| compound | space group | system | functional | remark | result |
|---|---|---|---|---|---|
| Sr3MgNb2O9 | No. 164 | neutral point defect V_Sr, Sr-rich | ML-DFT-r2SCAN | - | formation energy 9.5 eV |
| Fe4Ni5Ge6 | No. 36 | - | ML-DFT-r2SCAN | - | estimated energy gap 0.0 eV |
| BeSiN2 | Pna21 | interstitial N | ML-DFT-HSE06 | further charges may be stable | donor level (0/1+) above Ev 2.4 eV |
| TiSe2/ML phosphorene contact | - | - | ML-r2SCAN+rVV10 with HSE06 band edges | this method failed a lab check | electron barrier height 1.3 eV |
| Cd2ZnTe2S | No. 36 | neutral point defect V_S, S-rich | ML-r2SCAN+rVV10 | - | formation energy 3.1 eV |
| AlGaAs2(112) (P-4m2) [zincblende (110)]/Cu2CdSnTe4(103) (I-42m) interface | - | - | ML-r2SCAN+rVV10 | this method failed a lab check | interface separation energy 0.7 J m-2 |
| Gd2Y9MgCr3O22 | P-1 | neutral O vacancy, O-rich | ML-r2SCAN+U | - | formation energy 6.1 eV |
| YZr8Al3 | P4/mmm | - | ML-DFT-r2SCAN | - | ħω_p 3.1 eV |
| Ba6PbO8 | No. 225 | - | ML-r2SCAN+U | - | estimated energy gap 1.6 eV |
| Ge2O | No. 186 | point defect Sb_O, under the most favorable growth conditions for the defect | ML-r2SCAN+rVV10 with HSE06 band edges | further charges may be stable | defect formation enthalpy with the Fermi energy at midgap 1.7 eV |
| ScAlN2(110) (Pmc21) [wurtzite (10-10)]/HfO2(10-1) (P21/c) interface | - | - | ML-r2SCAN+rVV10 with HSE06 band edges | - | VBM of ScAlN2 relative to HfO2 1.4 eV |
| Te2WSi | No. 225 | - | ML-DFT-r2SCAN | - | bulk modulus 87 GPa |
| Ti5AlZnN4 | P4222 | (001) surface | ML-RPBE | - | RPBE ΔE_ads(*N) -1.0 eV |
| NaMgAl2Si5HO15 | No. 4 | - | ML-r2SCANh | without LO-TO splitting | highest optical phonon frequency at Γ 1962 1/cm |
| TiCrAl | No. 38 | neutral point defect V_Cr, Cr-rich | ML-DFT-r2SCAN | - | formation energy 1.5 eV |
| Cd(0001)/CaMoO4(112) | - | - | ML-r2SCAN+rVV10 with HSE06 band edges | - | electron barrier height 0.5 eV |